Estimated by a model fitted to DFT

{"formula": "rhombohedral Al2O3(0001)/CaMg2Bi2(0001) interface", "xc": "surrogate r²SCAN+rVV10", "ideal work of separation (W_sep) [J/m^2]": 2.16}
{"formula": "P42/mnm MoO2(001) on Fm-3m Co2FeSi(111)", "xc": "surrogate r²SCAN+rVV10", "ideal work of separation (W_sep) [J/m^2]": 3.16}
{"formula": "YGa2(0001)/LaRu2(111) interface", "xc": "surrogate r²SCAN+rVV10", "ideal work of separation (W_sep) [J/m^2]": 2.81}
{"formula": "Ru(0001) in contact with NiGe(111)", "xc": "surrogate r²SCAN+rVV10", "remark": "this method has passed no lab check, and failed one on pairs that react", "separation work [J/m^2]": 3.89}
{"formula": "FePt(001)/Cr2AlC(0001) interface", "xc": "surrogate r²SCAN+rVV10", "ideal work of separation (W_sep) [J/m^2]": 5.92}
{"formula": "Au(001) in contact with corundum-type Al2O3(0001)", "xc": "surrogate r²SCAN+rVV10", "remark": "this method failed a lab check: a work of adhesion's change between two substrates", "separation work [J/m^2]": 0.98}
{"formula": "MnBi(10-10)/InF3(10-14) interface", "xc": "surrogate r²SCAN+rVV10", "remark": "this method failed a lab check: work of separation", "ideal work of separation (W_sep) [J/m^2]": 1.28}
{"formula": "P63/mmc Ti2AlC(0001) on P63/mmc YSF(10-10)", "xc": "surrogate r²SCAN+rVV10", "remark": "this method failed a lab check: work of separation", "ideal work of separation (W_sep) [J/m^2]": 1.73}
{"formula": "ZrGe2(010)/Cs2PbCl6(100) interface", "xc": "surrogate r²SCAN+rVV10", "remark": "this method failed a lab check: work of separation", "ideal work of separation (W_sep) [J/m^2]": 0.32}
{"formula": "AlSb(110)/Si3Ge(112) [diamond structure (110)] interface", "xc": "surrogate r²SCAN+rVV10", "ideal work of separation (W_sep) [J/m^2]": 1.54}
{"formula": "TiAl(101)/InAs(111)A interface", "xc": "surrogate r²SCAN+rVV10", "remark": "this method failed a lab check: work of separation", "ideal work of separation (W_sep) [J/m^2]": 1.9}
{"formula": "Pm-3m KMgF3(100) on P4/nmm SrHCl(001)", "xc": "surrogate r²SCAN+rVV10", "ideal work of separation (W_sep) [J/m^2]": 0.54}
{"formula": "LaSe(100)/Li3TaO4(001) interface", "xc": "surrogate r²SCAN+rVV10", "remark": "this method failed a lab check: work of separation", "ideal work of separation (W_sep) [J/m^2]": 1.05}
{"formula": "Y2BiO2(001)/Nb4AlC3(0001) interface", "xc": "surrogate r²SCAN+rVV10", "ideal work of separation (W_sep) [J/m^2]": 2.95}
{"formula": "NbGe2(10-10)/ZrTe3(10-1) interface", "xc": "surrogate r²SCAN+rVV10", "ideal work of separation (W_sep) [J/m^2]": 1.56}
{"formula": "tetragonal GeO2(110)/Ba2ZnN2(110) interface", "xc": "surrogate r²SCAN+rVV10", "ideal work of separation (W_sep) [J/m^2]": 1.03}